1. TaN(11-20) (P-6m2)/MgPSe3(0001) (R-3) contact: ML-r²SCAN+rVV10 with HSE06 band edges (remark: this method failed a lab check) n-type barrier height 1.48 eV
2. P63/mmc La(0001) on I4/mmm Sr3Ti2O7(001): ML-r²SCAN+rVV10 with HSE06 band edges (remark: this method failed a lab check) n-type barrier height 0.03 eV
3. TiSi2(001) (Cmcm)/MgBr2(0001) (P-3m1) contact: ML-r²SCAN+rVV10 with HSE06 band edges (remark: this method failed a lab check) n-type barrier height 1.78 eV
4. RuAl(100) (Pm-3m)/Bi4O7(010) (P-1) contact: ML-r²SCAN+rVV10 with HSE06 band edges (remark: this method failed a lab check) n-type barrier height 0.51 eV
5. Zr(10-11) (P63/mmc)/CaIn2P2(0001) (P63/mmc) contact: ML-r²SCAN+rVV10 with HSE06 band edges (remark: this method failed a lab check) n-type barrier height 1.03 eV
6. Pd3S(111) (Cmcm)/La4Ti3O12(0001) (R-3) contact: ML-r²SCAN+rVV10 with HSE06 band edges (remark: this method failed a lab check) n-type barrier height 1.60 eV
7. TaB2(0001) (P6/mmm)/MgO(100) (Fm-3m) contact: ML-r²SCAN+rVV10 with HSE06 band edges (remark: this method failed a lab check) n-type barrier height 2.92 eV
8. NbSb2(001) (C2/m)/AlGaN2(110) (Pmc21) [wurtzite (10-10)] contact, lattice match 2: ML-r²SCAN+rVV10 with HSE06 band edges (remark: this method failed a lab check) n-type barrier height 1.68 eV
9. Pd(111) (Fm-3m)/BPO4(100) (I-4) contact: ML-r²SCAN+rVV10 with HSE06 band edges (remark: this method failed a lab check) n-type barrier height 2.66 eV
10. Hf5Al3N(10-10) (P63/mcm)/SiSe2(100) (Ibam) contact: ML-r²SCAN+rVV10 with HSE06 band edges (remark: this method failed a lab check) n-type barrier height 0.89 eV
11. Ti2AlN(0001) (P63/mmc)/BaTiF6(11-20) (R-3m) contact: ML-r²SCAN+rVV10 with HSE06 band edges (remark: this method failed a lab check) n-type barrier height 0.49 eV
12. NbSe3(001) (P21/m)/GdGaO3(100) (Pnma) contact: ML-r²SCAN+rVV10 with HSE06 band edges (remark: this method failed a lab check; 4f levels left out) n-type barrier height 2.74 eV
13. Pnma PtGe(001) on P63/mmc CuScO2(11-20): ML-r²SCAN+rVV10 with HSE06 band edges (remark: this method failed a lab check) n-type barrier height 1.88 eV
14. WP2(010) (Cmc21)/SnO2(100) (P42/mnm) contact, lattice match 2: ML-r²SCAN+rVV10 with HSE06 band edges (remark: this method failed a lab check) n-type barrier height -0.31 eV
15. TbZn(100) (Pm-3m)/Te(10-10) (P3121) contact: ML-r²SCAN+rVV10 with HSE06 band edges (remark: this method failed a lab check; 4f levels left out) n-type barrier height 0.33 eV
16. Ni3N(10-11) (P6322)/C(110) (Fd-3m) contact, lattice match 3: ML-r²SCAN+rVV10 with HSE06 band edges (remark: this method failed a lab check) n-type barrier height 4.29 eV
17. AcH2(110) (Fm-3m)/SrO2H2(0001) (P-3m1) contact: ML-r²SCAN+rVV10 with HSE06 band edges (remark: this method failed a lab check) n-type barrier height 0.62 eV
18. FeNi3(110) (Pm-3m)/Al2O3(01-12) (R-3c) contact: ML-r²SCAN+rVV10 with HSE06 band edges (remark: this method failed a lab check) n-type barrier height 3.89 eV
19. Pm-3n V3Si(110) on Cmc21 BaZnF4(010): ML-r²SCAN+rVV10 with HSE06 band edges (remark: this method failed a lab check) n-type barrier height 0.78 eV
20. Os(0001) (P63/mmc)/NaYS2(0001) (R-3m) contact: ML-r²SCAN+rVV10 with HSE06 band edges (remark: this method failed a lab check) n-type barrier height 2.85 eV
21. Mg(0001) (P63/mmc)/RbCl(110) (Fm-3m) contact: ML-r²SCAN+rVV10 with HSE06 band edges (remark: this method failed a lab check) n-type barrier height 1.81 eV
22. Pnma NiSi(011) on P42/nmc ZrO2(001), fit 3: ML-r²SCAN+rVV10 with HSE06 band edges (remark: this method failed a lab check) n-type barrier height 0.92 eV
23. Pd(100) (Fm-3m)/InSe(0001) (P63/mmc) contact: ML-r²SCAN+rVV10 with HSE06 band edges (remark: this method failed a lab check) n-type barrier height 0.22 eV
24. TiTc(100) (Pm-3m)/ScAlN2(010) (Pmc21) [wurtzite (10-10)] contact: ML-r²SCAN+rVV10 with HSE06 band edges (remark: this method failed a lab check) n-type barrier height 1.82 eV
25. Ti(10-10) (P63/mmc)/TaON(100) (P21/c) contact: ML-r²SCAN+rVV10 with HSE06 band edges (remark: this method failed a lab check) n-type barrier height 0.34 eV
26. Pt2B(0001) (P63/mmc)/Sb2AsS2(20-1) (C2/m) contact: ML-r²SCAN+rVV10 with HSE06 band edges (remark: this method failed a lab check) n-type barrier height 0.43 eV
27. ErMg(100) (Pm-3m)/PtAs2(100) (Pa-3) contact: ML-r²SCAN+rVV10 with HSE06 band edges (remark: this method failed a lab check; 4f levels left out) n-type barrier height 0.35 eV
28. Mo3Si(110) (Pm-3n)/ZrS2(0001) (P-3m1) contact: ML-r²SCAN+rVV10 with HSE06 band edges (remark: this method failed a lab check) n-type barrier height 0.23 eV
29. HfSiS(001) (P4/nmm)/SrGa2Te4(110) (Cccm) contact, lattice match 2: ML-r²SCAN+rVV10 with HSE06 band edges (remark: this method failed a lab check) n-type barrier height 0.14 eV
30. ZrAl3(001) (I4/mmm)/Ba3As14(010) (P21/c) contact: ML-r²SCAN+rVV10 with HSE06 band edges (remark: this method failed a lab check) n-type barrier height 0.90 eV
31. Pt(110) (Fm-3m)/RbLaS2(0001) (R-3m) contact: ML-r²SCAN+rVV10 with HSE06 band edges (remark: this method failed a lab check) n-type barrier height 3.03 eV
32. SiTe2(0001) (P-3m1)/LiO(0001) (P63/mmc) contact: ML-r²SCAN+rVV10 with HSE06 band edges (remark: this method failed a lab check) n-type barrier height 3.35 eV